The numbers that follow are not calculations or measurements: all are machine-learned estimates of what the specified method would give. Some random noise has been added.

Within ML-HSE06, the complex binding energy (sum of the two neutral formation energies minus that of the neutral pair) for a defect pair in θ-Al2O3 with Ti on the Al sublattice next to the vanadium interstitial comes to 1.7 eV.
For the total complex binding energy (summed formation energies of the neutral constituents minus that of the neutral cluster) for the B2C2V cluster in Ge, the ML-HSE06 value is 0.6 eV.
If you need the association energy (energy released on pairing, with all species neutral) for the 1NN complex of the Si monovacancy with Pt at a site normally held by Ge in SiGe, ordered as zinc blende (the real alloy is random), ML-HSE06 gives about 1.8 eV.
In this work, the separation energy per unit area (after relaxation, impurity kept on the side that minimizes the energy) for Al(111) bonded to B-ended ZrB2(0001) (aluminium diboride structure) with N at 1/4 monolayer coverage in between (remark: not checked against measurements) at the ML-r2SCAN level is 2.1 J/m2.
We consider N on the Ge sublattice at an interface site in the Mo3Si/Ge(001) stack (remark: an idealized interface), for which the ML-r2SCAN segregation energy is -1.9 eV.
For reference, the ML-HSE06 defect-defect binding energy for the nearest-neighbour configuration of P substituting for Al and the Se-on-As substitution in zinc-blende AlAs (remark: all defects neutral) is 0.89 eV.
For a pair of adjacent defects in GaAs comprising interstitial Cl and the Ga monovacancy, the ML-HSE06 pair binding strength (energy by which the neutral pair lies below its separate neutral constituents) is 2.10 eV.
Modelling silicon containing an interstitial Zr atom attached to a monovacancy with two N substituted in its first shell (remark: all defects neutral) with ML-HSE06, one finds that the incremental interstitial binding energy is about 3.4 eV.
